Q: What does ML-r2SCAN give for the (20-1) Ir6InB5 surface (#12)?
A: The surface energy per unit area is 1.4 J/m^2.

Task: estimate the ML-r2SCAN result for CaSiO3 (#148) (remark: without LO-TO splitting).
Answer: highest optical phonon frequency at Γ 794 1/cm

Task: estimate the ML-HSE06 result for H on the Cu site in C24H22CuN4O4 (#2) (remark: further charges may be stable).
Answer: acceptor ionization energy (0/-1) 2.8 eV

Q: What does ML-r2SCAN+D4 give for a (111) slab of La6O8(O2) (#14)?
A: The VBM depth below vacuum is 5.0 eV.